LaPdSb2 (space group P4/nmm, No. 129)
functional: ML-r²SCAN+rVV10
bulk modulus B0: 75 GPa

In0.4375Ga0.5625As0.25Sb0.75/InSb heterojunction on In0.6875Al0.3125Sb(110)
functional: ML-HSE06 + spin-orbit coupling
remark: this method failed a lab check
valence band offset Ev(In0.4375Ga0.5625As0.25Sb0.75) − Ev(InSb): -0.09 eV